Estimates from a network trained on simulations for known or invented materials (not simulated directly):

A single La ↔ Ge site swap in LaCuAlGe2 (I-4m2, no. 119) (charge: 0) was studied in ML-r²SCAN, where its formation energy of a close antisite pair equals 3.88 eV.